{"compound": "I-42d SiO2(110) on I-42d CuBS2(103)", "method": "ML-r²SCAN+rVV10 with HSE06 band edges", "Ev(film) - Ev(substrate) [eV]": -3.53}
{"compound": "GeO2", "space_group": "P3221", "system": "neutral O vacancy, O-rich", "method": "ML-r²SCAN+U", "formation energy [eV]": 3.39}
{"compound": "amorphous Zr51Si31La18 oxide", "method": "ML-r²SCAN with HSE06's shift", "remark": "a learned potential made the glass; this method failed a lab check", "estimated optical gap E_opt from Tauc extrapolation [eV]": 5.47}
{"compound": "β-(In0.125Ga0.875)2O3/β-Al0.75In0.5Ga0.75O3 heterojunction, pseudomorphic on β-Al0.5In0.25Ga1.25O3(−201)", "method": "an ML model of a dielectric-dependent hybrid + spin-orbit coupling", "remark": "this method failed a lab check", "Ec(second layer) - Ec(first layer) [eV]": 0.27}
{"compound": "TaMoRuPt", "space_group": "Pmmm", "method": "ML-r2SCAN", "plasma energy [eV]": 6.65}
{"compound": "monolayer MoTe2/Sn(101)", "method": "ML-r²SCAN+rVV10 with HSE06 band edges", "remark": "this method failed a lab check", "Ec − EF at the interface [eV]": 0.57}
{"compound": "InAlAs2(001) covered by Pd3B", "method": "ML-r²SCAN with HSE06 band edges", "remark": "this method failed a lab check", "Ec − EF at the interface [eV]": 0.67}
{"compound": "triclinic RuP2AsO8", "space_group": "#2", "method": "ML-r2SCAN", "estimated Eg [eV]": 0.68}
{"compound": "cubic SiS2", "space_group": "#199", "system": "P dopant on a S site", "method": "an ML model of the study of a defect (r²SCAN+rVV10, against HSE06's band edges)", "remark": "further charges may be stable", "defect formation energy (DFE) with EF at the center of the band gap, under defect-favoring growth conditions [eV]": 1.42}
{"compound": "Fd-3m PrPt2(110) on P-43m Cu3VSe4(100)", "method": "ML-r²SCAN+rVV10 with HSE06 band edges", "remark": "this method failed a lab check; 4f levels left out", "Ec − EF at the interface [eV]": 0.55}
{"compound": "CdAlSbTe", "space_group": "R3m", "system": "Cu on Al's site", "method": "ML-r²SCAN+rVV10 with HSE06 band edges", "remark": "further charges may be stable", "(+/0) level relative to the valence band maximum [eV]": 0.03}
{"compound": "orthorhombic BaMgThTe4", "space_group": "#40", "method": "ML-r²SCAN+rVV10", "estimated Eg [eV]": 1.26}
{"compound": "orthorhombic TiCu2Ga", "space_group": "#63", "system": "neutral Ti-site vacancy, titanium-rich environment", "method": "ML-r2SCAN", "formation energy [eV]": 2.11}
{"compound": "As dissolved in Rh at 850 K", "method": "ML-r2SCAN", "free energy of solute segregation to grain boundaries [eV]": -0.84}
{"compound": "monolayer WSi2N4 on Nb(110)", "method": "ML-r²SCAN+rVV10", "work of adhesion W_adh for rigid separation [J/m2]": 0.46}
{"compound": "monoclinic In5O2", "space_group": "#12", "method": "ML-r2SCAN", "estimated Eg [eV]": 0.00}
{"compound": "orthorhombic Au2Ga3", "space_group": "#43", "method": "ML-r2SCAN", "incompressibility [GPa]": 95}
{"compound": "orthorhombic In2TeS2", "space_group": "#71", "method": "ML-HSE06", "ε∞": 7.77}
{"compound": "MnPt(101)/InGaZnO4(11-20)", "method": "ML-r²SCAN+rVV10 with HSE06 band edges", "remark": "this method failed a lab check", "Ec − EF at the interface [eV]": 0.24}
{"compound": "SrYAgSe3", "space_group": "Cmcm", "method": "ML-r²SCAN+rVV10", "electron effective mass m* [m_0]": 0.71}
{"compound": "tetragonal Hf2Ni2Ga", "space_group": "#127", "system": "Ni and Ga on each other's sites, charge: 0", "method": "ML-r2SCAN", "formation energy of a close antisite pair [eV]": 1.55}
{"compound": "InAlAs (In fraction 0.1875)/In0.25Al0.6875Ga0.0625As heterojunction, pseudomorphic on InP(001)", "method": "ML-HSE06 + spin-orbit coupling", "remark": "this method failed a lab check", "Ec(second layer) - Ec(first layer) [eV]": 0.02}
{"compound": "Ag2GeBr6", "space_group": "P-31m", "method": "ML-r²SCAN+rVV10", "incompressibility [GPa]": 25.2}
{"compound": "rhombohedral LuMo(PO4)3", "space_group": "#161", "method": "ML-r2SCAN", "ΔEf [eV per atom]": -2.55}